Machine-learning estimates (not calculations)

Q: What does ML-r²SCAN give for Ru$_{3}$Rh$_{7}$AuI (space group R$\bar{3}$m, rhombohedral)?
A: The interband imaginary permittivity ε″ at 5 eV is 4.91.